A machine-learned model estimated all of the following values to approximate the stated functional; they are not calculations or measurements. Some random noise has been added.

Density functional theory with ML-estimated r2SCAN+rVV10 puts the relaxed adhesion energy (work per area to split the interface, minimized over which surface keeps the impurity) for a layer of La(111) on a substrate of HfC(001) with a sheet density of 5.8e14 Ti atoms per cm² sandwiched between them (remark: this method has passed no lab check, and failed one on pairs that react) at about 2.31 J m-2.
Within the ML-estimated r²SCAN approximation, the interfacial dopant segregation energy for Sc3Si5 on Si(100) with the Al_Si substitutional defect at the interface (remark: an idealized interface) takes the value -1.0 eV.
For reference, the ML-estimated HSE06 binding energy (positive if they attract) (between neutral defects) for a Mg_Ge-O_i pair in quartz-type GeO2 is 2.34 eV.
The ML-estimated HSE06 prediction for the defect-pair binding energy (all species neutral, positive for attraction) of 1L MoSe2 containing a single Mo vacancy and substitutional Sn on the Mo site as nearest neighbours is about 1.3 eV.
Property: incremental interstitial binding energy; system: the defect in diamond cubic elemental silicon made by adding the Zr_i defect to the vacancy-dopant cluster Sn2V (remark: all defects neutral); ML-estimated HSE06 value: 2.20 eV.
With ML-estimated r²SCAN, the best-site segregation energy (interface minus semiconductor interior) for an extra Ru atom between lattice sites at an interface site in the NbAu2 (relaxed from COD 1510446)/Si(111) stack (remark: an idealized interface) is -1.29 eV.
We consider In at a site normally held by Si at the buried interface of Ni2Si-covered SiGe(100) (remark: an idealized interface), for which the ML-estimated r²SCAN energy of segregation (dopant at the optimal interface site minus dopant in the semiconductor) is -1.39 eV.
ML-estimated r²SCAN | Mg occupying one Si site at the junction of Ru (hcp) and Si(110) (remark: an idealized interface) | interface segregation energy (lowest-energy interface site minus semiconductor bulk site) | -3.58 eV
System: the Cr(110)/Si2N2O(110) stack with 13.2 atoms of N per square nanometre between the layers (remark: not checked against measurements); functional: ML-estimated r²SCAN; relaxed separation work: 1.00 J m-2.
ML-estimated HSE06 binding energy (energy released on pairing) for neutral defects for Si on S's site next to interstitial Au in 2H-WS2 (P63/mmc): about 1.4 eV.
For Cd(0001) bonded to LaOBr(001) with 1.7e14 atoms/cm² of Al in between (remark: not checked against measurements), the ML-estimated r²SCAN relaxed film-substrate work of separation is 0.4 J m-2.
